Estimates, from a fitted model

# ML-estimated fundamental gap [eV]; ML-estimated hardness [GPa]
RbTb2Ag3Se5, 1.7 1.32
P$_3$Ir$_2$, 1.1 18.9
Cs2O5, 2.1 1.07
CaMo$_{0.8}$W$_{0.2}$O$_4$ (calcium molybdenum tungsten oxide), 4.3 3.70
LiNb3(InO3)4, 3.0 9.0
K0.4Na0.6Te0.45Se0.35O0.2, 1.5 1.09
MgTl$_6$Fe$_3$Se$_7$ (magnesium thallium iron selenide), 0.9 0.99
Gd$_2$MnHgO$_6$ (gadolinium manganese mercury oxide) (P2$_1$/c), 1.9 7.2
Na$_2$BaSiSe$_4$ (P6$_3$cm), 3.2 1.81
Na4Ag9(GdS3)4, 2.1 1.42
Rb$_4$Na$_9$Sb$_4$S$_{12}$, 2.6 1.00
CsNd$_{0.33}$La$_{0.67}$Te$_2$ (cesium neodymium lanthanum telluride) (R-3m), 2.3 1.23
Yb$_2$K$_2$P$_2$Se$_9$, 1.5 1.73
InCl$_{0.01}$P$_{0.99}$, 1.4 4.70
Cd0.44Zn0.56Se, 2.1 1.19
Tb3In5O12, 3.5 10.1